At the ML-r2SCAN with HSE06 band edges level, LuB2 on GaN(10-10) (remark: this method failed a lab check) shows a ΦBn of 0.8 eV.
At the ML-r2SCAN+rVV10 level, monolayer MoSi2N4 on Sb(0001) shows an unrelaxed separation energy per unit area of 0.2 J/m^2.
At the ML-r2SCAN meta-GGA level, MgBa4Te5 in P3m1 shows a B0 of 29 GPa.
At the ML-r2SCAN meta-GGA level, tetragonal CaSbF₆ in P4/nmm shows a shear modulus μ of 18 GPa.
At the ML-r2SCAN meta-GGA level, Ba in Al at 650 K shows a ΔG_seg (bulk → GB) of -2.2 eV.
According to ML-r2SCAN meta-GGA, a dilute Ir solute in tetragonal germanium in I4₁/amd has a solution energy relative to the elemental solute of -0.2 eV.
According to ML-r2SCAN meta-GGA, rhombohedral Hf-Be-Fe-Pt compound HfBe₆Fe₄Pt₂ in R3̄m has a ħω_p of 3.3 eV.
At the ML-r2SCAN+rVV10 level, a Sn(100) coating on OsO₂(110) (rutile type) (remark: this method failed a lab check) shows a work of separation (WoS) of 1.8 J/m^2.
According to an ML model of a dielectric-dependent hybrid+SOC, PbZrO3/LaInO3 on KNb0.75Sb0.25O3(001) (remark: this method failed a lab check) has a conduction band discontinuity ΔEc (positive if higher in LaInO₃) of 1.1 eV.
At the ML-r2SCAN with HSE06's shift level, amorphous Zr52Co40La8 oxide (remark: a learned potential made the glass; this method failed a lab check) shows an estimated optical gap E_opt from Tauc extrapolation of 4.2 eV.
At the ML-r2SCAN+rVV10 level, a Pt(001) coating on V-terminated SrVO₃(001) (cubic perovskite type) (remark: this method failed a lab check) shows a work of separation (WoS) of 1.7 J/m^2.
At the ML-r2SCAN meta-GGA level, orthorhombic LuSO₄Cl(120) surface in Aem2 shows a VBM depth below vacuum of 8.0 eV.
At the ML-r2SCAN+rVV10 with HSE06 band edges level, a Zn(0001) coating on TiO2-terminated SrTiO₃(001) (cubic perovskite type) shows a ΦBn of 0.2 eV.
At the ML-r2SCAN meta-GGA level, CaNi4Ge4 in P42/n shows a shear modulus μ of 45 GPa.
According to ML-r2SCAN meta-GGA, hexagonal CoAl₂Si (cobalt aluminum silicide) in P6₃/mmc has a ΔHf of -0.3 eV/atom.
According to ML-r2SCAN+rVV10 with HSE06 band edges, Y(0001) on ZrO2(100) (polar orthorhombic hafnia structure) has a ΦBn of 1.0 eV.
According to ML-r2SCAN meta-GGA, Co7Ru in Fm-3m has a shear modulus μ of 92 GPa.
At the ML-r2SCAN meta-GGA level, the (100) surface of La2MgPdO6 in P21/c shows a γ_surf of 1.6 J/m^2.
According to ML-r2SCAN meta-GGA, neutral V_{F} in rhombohedral strontium fluorotitanate in R3̄ (F-rich) has a formation energy of 5.6 eV.
According to ML-r2SCAN meta-GGA, monoclinic Sr₃Lu₄O₉ (strontium lutetium oxide) in P2/m has an estimated bandgap energy of 3.5 eV.
At the ML-r2SCAN, quasi-harmonic to first order level, trigonal EuNi₅P₃ (europium nickel phosphide) in P3̄m1 shows an average linear CTE at 300 K (r2SCAN) of 12 10⁻⁶/K.
At the ML-r2SCAN+rVV10 level, a (012) slab of monoclinic Pt₇Se₂ (platinum selenide) in P2₁/c shows a γ_surf of 1.2 J/m^2.
According to ML-r2SCAN+U, monoclinic Y(OH)₂Cl in P2₁/m has a CBM effective mass of 1.1 mₑ.
According to ML-r2SCAN meta-GGA, monoclinic Na₂Ca₂HfTa₂O₁₀ in P2₁/c has a shear modulus μ of 71 GPa.
According to ML-r2SCAN+rVV10, a (101̄1) slab of rhombohedral Ca₃ZnO₄ (calcium zinc oxide) in R3̄m has a VBM depth below vacuum of 4.4 eV.
According to ML-r2SCAN+U, monoclinic FeSbO₃ in P2₁/c has an estimated bandgap energy of 2.1 eV.
At the ML-vdW-DF-cx level, SnTe3 in Fd-3m shows an estimated bandgap energy of 0.0 eV.
At the ML-r2SCAN+U level, monoclinic Na₃V₆Ni₂RuO₁₅ in P2₁/c shows a shear modulus μ of 76 GPa.
At the ML-r2SCAN meta-GGA level, a (211) slab of cubic Ti₁₃Mo₄Pt₁₅As₆ (titanium molybdenum platinum arsenide) in Pm3̄m shows a γ_surf of 1.9 J/m^2.
At the ML-r2SCAN+rVV10 level, glassy SiBOxNy (Si:B = 95:5, O:N = 67:33) (remark: a learned potential made the glass) shows a mass per unit volume of 2.5 g/cc.
According to ML-HSE06 hybrid DFT, N_{O} in monoclinic dilithium peroxide in C2/m (remark: further charges may be stable) has a trap level Et − Ev (+/0) of 1.2 eV.
At the ML-r2SCAN meta-GGA level, the (103) surface of Ba2Ca2P2O in I4/mmm (from the bulk band edges) shows a VBM depth below vacuum of 2.2 eV.